Values estimated by a neural network for materials that may not exist

## BaBi2PF15 (P1)
ML-DFT-HSE06 results
predicted E_g: 5.44 eV

## Mg₆CoMnO₈ (P4/mmm, tetragonal)
ML-DFT-HSE06 results
predicted E_g: 3.37 eV

## CsMn(CB)3 (Fm-3m)
ML-DFT-HSE06 results
predicted E_g: 0.09 eV

## HgBe₂Te₃ (Aea2, orthorhombic)
ML-GW (G0W0 from r²SCAN) results
predicted E_g: 2.40 eV

## BAs3N (P312)
ML-DFT-HSE06 results
predicted E_g: 1.30 eV

## ZnSbO3Br (Immm)
ML-DFT-HSE06 results
predicted E_g: 2.43 eV

## RbMgZnAlO₄ (Pc, monoclinic)
ML-DFT-HSE06 results
predicted E_g: 4.74 eV

## GeTeS₂O (C2/c, monoclinic)
ML-DFT-HSE06 results
predicted E_g: 1.43 eV

## Rh₂Pd₃Bi₄ (Amm2, orthorhombic)
ML-DFT-HSE06 results
predicted E_g: 0.00 eV

## BeCo2Al6O12 (P-3m1)
ML-DFT-HSE06 results
predicted E_g: 4.65 eV

## ZnLuYO₄ (Cm, monoclinic)
ML-DFT-HSE06 results
predicted E_g: 4.49 eV

## TlScO₂(OH)₂ (Pm, monoclinic)
ML-DFT-HSE06 results
predicted E_g: 2.95 eV

## LiGeVO₅ (C2/c, monoclinic)
ML-DFT-HSE06 results
predicted E_g: 3.36 eV

## LaScO₂(O₂) (P-4m2, tetragonal)
ML-DFT-HSE06 results
predicted E_g: 4.60 eV

## H₁₅C₁₂S₃N₂O₂ (P-1, triclinic)
ML-DFT-HSE06 results
predicted E_g: 1.81 eV

## CoVO₄·2H₂O (P2₁/c, monoclinic)
ML-DFT-HSE06 results
predicted E_g: 3.82 eV